The following values are all machine-learning estimates of the named functional's results, rather than calculations or measurements. Some random noise has been added.

Within the surrogate HSE06 approximation, the total vacancy-dopant binding energy for a complex of one vacancy and two In and two Sn on adjoining lattice sites in Si (remark: all defects neutral) takes the value 5.0 eV.
Here the work of separation for the interface between Na(110) and B-ended aluminium diboride-type ZrB2(0001) containing a sheet density of 6.4e14 Al atoms per cm² (remark: not checked against measurements) is given by surrogate r2SCAN as 1.4 J/m2.
At the surrogate r2SCAN level, the relaxed film-substrate work of separation for pseudobrookite-type Ta3N5(011) coated with Co(0001), with H at a dose of 1.3e15 cm^-2 at the boundary (remark: not checked against measurements) is 0.67 J/m2.
Method: surrogate HSE06; property: neutral-pair binding energy (positive when the pair is more stable than its separate neutral parts); structure: a single F atom replacing O and Mn on the In sublattice on neighbouring sites in In2O3; value: 0.30 eV.
As for the nearest-neighbour pair of Zn on the Mo sublattice and a single vanadium adatom in monolayer MoSe2, the pair binding energy (energy of the isolated neutral defects minus that of the neutral pair) with surrogate HSE06 comes out at 4.14 eV.
The table lists the surrogate HSE06 binding energy (cost of moving the two defects far apart, all species neutral) for a single Ga atom replacing Ti next to one Na atom in an interstitial position in anatase TiO2 as 3.20 eV.
Surrogate r2SCAN predicts the relaxed separation work (lower of the values for leaving the impurity on the film or on the substrate) for Ag(001) on TaSi2(0001) (C40 structure) with 14.2 atoms of F per square nanometre where the two meet (remark: not checked against measurements) to be 0.97 J/m².
The relaxed interfacial work of separation obtained with surrogate r2SCAN+rVV10 for Nb(110) bonded to Ta2C(0001) (anti-CdI2 structure) with Cr at 6.6 atoms per nm² in between (remark: this method has passed no lab check, and failed one on pairs that react) is 4.2 J/m².
Here the binding energy (drop in energy from two distant neutral defects to one neutral pair) for the 1NN complex of a single Si atom replacing Sb with an extra Mo atom between lattice sites in GaSb (F-43m) is given by surrogate HSE06 as about 1.42 eV.
Density functional theory with surrogate HSE06 puts the pair binding strength (energy by which the neutral pair lies below its separate neutral constituents) for one Ca atom in place of a host Ti atom paired with the O monovacancy at nearest-neighbour distance in TiO2 (P42/mnm) at 4.23 eV.
